Estimates for ideal, clean interfaces

## monoclinic NbSe$_3$(001) deposited on monoclinic ZrTe$_3$(001)
ML-r2SCAN+rVV10 results
work of separation: 0.32 J/m²

## tetragonal TaAs(001) deposited on hexagonal PdTe(10-10)
ML-r2SCAN+rVV10 results
work of separation: 2.81 J/m²

## trigonal HfS$_2$(0001) deposited on TiO$_2$(101) (I4$_1$/amd)
ML-r2SCAN+rVV10 results
work of separation: 0.27 J/m²

## cubic CoAl(110) deposited on orthorhombic La$_2$TiO$_5$(001)
ML-r2SCAN+rVV10 results
remark: this method failed a lab check: work of separation
work of separation: 1.63 J/m²

## orthorhombic Ta$_5$B$_6$(010) deposited on orthorhombic BaZnOS(110)
ML-r2SCAN+rVV10 results
remark: this method failed a lab check: work of separation
work of separation: 2.27 J/m²

## cubic TaIr$_3$(100) deposited on orthorhombic KCuO$_2$(010)
ML-r2SCAN+rVV10 results
remark: this method failed a lab check: work of separation
work of separation: 0.42 J/m²

## Ru(0001) on a LaInO$_3$(001) substrate
ML-r2SCAN+rVV10 results
remark: this method failed a lab check: a work of adhesion's change between two substrates
work of separation: 2.05 J/m²

## tetragonal Zr$_2$Si(101) deposited on tetragonal AgGaS$_2$(101)
ML-r2SCAN+rVV10 results
remark: this method failed a lab check: work of separation
work of separation: 2.4 J/m²

## AgMg(110) on an Y$_2$Si$_2$O$_7$(111) substrate
ML-r2SCAN+rVV10 results
remark: this method failed a lab check: a work of adhesion's change between two substrates
work of separation: 1.02 J/m²

## L21 Co$_2$MnSn(100) deposited on hexagonal Co(0001)
ML-r2SCAN+rVV10 results
work of separation: 4.39 J/m²

## Os(0001) on a BaF$_2$(110) substrate
ML-r2SCAN+rVV10 results
remark: this method failed a lab check: a work of adhesion's change between two substrates
work of separation: 0.48 J/m²

## Im-3m Ta(110) on Fd-3m YIr2(110)
ML-r2SCAN+rVV10 results
work of separation: 4.98 J/m²

## fcc Pt(110) deposited on rhombohedral PdCoO$_2$(0001)
ML-r2SCAN+rVV10 results
work of separation: 4.24 J/m²

## Os(0001) on a TaN-ended ε-TaN-type TaN(0001) substrate
ML-r2SCAN+rVV10 results
remark: this method has passed no lab check, and failed one on pairs that react
work of separation: 3.46 J/m²

## fcc Au(111) deposited on cubic SnF$_3$(100)
ML-r2SCAN+rVV10 results
remark: this method failed a lab check: work of separation
work of separation: 0.33 J/m²

## bcc Na(110) deposited on tetragonal La$_2$O$_2$Te(101)
ML-r2SCAN+rVV10 results
remark: this method failed a lab check: work of separation
work of separation: 0.51 J/m²

## I4/mmm MoSi2(110) on Pm-3m CoGa(111)
ML-r2SCAN+rVV10 results
work of separation: 4.4 J/m²

## 1T-PtTe$_2$(0001) deposited on fcc Cu(100)
ML-r2SCAN+rVV10 results
work of separation: 1.49 J/m²

## Ni(111) on YTaO4(010) (M′-fergusonite structure)
ML-r2SCAN+rVV10 results
remark: this method failed a lab check: a work of adhesion's change between two substrates
work of separation: 1.04 J/m²

## I4/mcm Ir3Si(001) on R3m NiS(11-20)
ML-r2SCAN+rVV10 results
work of separation: 2.71 J/m²

## face-centered cubic Ni(110) deposited on cubic AuZn(100)
ML-r2SCAN+rVV10 results
work of separation: 3.82 J/m²

## Cmcm Ta3N5(001) on R-3m RbDyO2(10-14)
ML-r2SCAN+rVV10 results
work of separation: 1.54 J/m²

## trigonal HfTe$_2$(0001) deposited on cubic Fe(110)
ML-r2SCAN+rVV10 results
work of separation: 1.22 J/m²

## orthorhombic NaAlF$_4$(010) deposited on TiO$_2$(110) (P4$_2$/mnm)
ML-r2SCAN+rVV10 results
work of separation: 0.32 J/m²